Neither calculated nor measured, every value below is a machine-learned model's estimate of what the named method would find. Some random noise has been added.

Result for a complex of a F-for-O substitution and the B interstitial in ZnO, ML-predicted HSE06 level, association energy (neutral pair from neutral constituents, positive if bound): -0.24 eV.
Applied to the RuAl (110)/β-gallia-structured Al2O3 (100) stack with H at 0.38 monolayer coverage between the layers (remark: this method failed a lab check: a work of adhesion's change between two substrates), ML-predicted r2SCAN+rVV10 gives the relaxed separation work (lower of the values for leaving the impurity on the film or on the substrate) as about 0.4 J/m^2.
Density functional theory with ML-predicted HSE06 puts the neutral complex binding energy for the first-neighbour pair formed by an extra Cl atom on the monolayer and the Ge-on-W substitution in WS2 monolayer at 1.3 eV.
Based on ML-predicted r2SCAN, the minimum segregation energy (interface minus semiconductor interior, at the most favourable site) for N at an interstitial site at the Si (100) face beneath a layer of amorphous In0.8Nb0.2O1.7 (remark: an idealized interface; a learned potential made the glass) is estimated at -1.82 eV.
The E$_b$ (neutral pair from neutral constituents, > 0 is attractive) obtained with ML-predicted HSE06 for a complex of Ru at an interstitial site and Sc at an interstitial site in Si is about 1.1 eV.
The table lists the ML-predicted r2SCAN minimum segregation energy (interface minus semiconductor interior, at the most favourable site) for P on the Si sublattice sitting between the Ni2In3 (relaxed from COD 1538148) film and the Si (100) surface (remark: an idealized interface) as -1.3 eV.
For the Sb_N-Ptᵢ associate in β-Si₃N₄ (P6₃/m), the E_bind for neutral defects (energy released on pairing) at the ML-predicted HSE06 level of theory is 1.6 eV.
If ML-predicted r2SCAN is used for the CuZn (110)/rock salt-structured TaN (001) stack with 5.2 Ti atoms per square nanometre between the layers (remark: not checked against measurements), the resulting relaxed film-substrate work of separation is 2.3 J/m^2.
For S_N-Ta_Si in β-silicon nitride, the E_b for neutral defects (positive if bound) expected from ML-predicted HSE06 is about 1.20 eV.
Property: association energy for neutral pair from neutral constituents (isolated defects minus complex); system: interstitial C next to interstitial Ru in diamond cubic Si (Fd-3m); ML-predicted HSE06 value: 1.43 eV.
With exchange and correlation described by ML-predicted r2SCAN, the interface segregation energy for substitutional Se on the Si site located at the Si (100)/ScSb (relaxed from COD 1527139) boundary (remark: an idealized interface) is -2.4 eV.
Evaluating the binding energy of the complex (isolated defects minus complex) for neutral defects for Ni_i–Ni_i in cubic yttrium sesquioxide (Ia-3, no. 206) with ML-predicted HSE06 gives 1.2 eV.
With ML-predicted HSE06, the binding energy (positive if they attract) (between neutral defects) for the complex formed by Fe substituting for Si and O at an interstitial site in zinc blende Si$_{0.5}$Ge$_{0.5}$ (an ordered alloy) is about 0.2 eV.
The ML-predicted HSE06 value of the binding energy (positive if they attract) (between neutral defects) for the Cu<sub>Si</sub>–S<sub>i</sub> center in diamond cubic Si is 1.68 eV.
The ML-predicted HSE06 value of the interstitial binding energy (relative to the existing neutral cluster and a distant neutral interstitial, positive if bound) for the vacancy-dopant cluster P2V in diamond-cubic germanium (Fd-3m) with interstitial Hf attached is 3.58 eV.
If you need the segregation energy (dopant energy at the best interface site minus that inside the semiconductor) for one B atom in place of a host Ge atom at an interface site in the PdIn (CsCl type)/Ge (100) stack (remark: an idealized interface), ML-predicted r2SCAN gives -0.3 eV.
According to ML-predicted HSE06, the interstitial binding energy (relative to the existing neutral cluster and a distant neutral interstitial, positive if bound) for the complex formed when a single vanadium interstitial joins a monovacancy with one P substituted in its first shell in elemental silicon equals 3.4 eV.
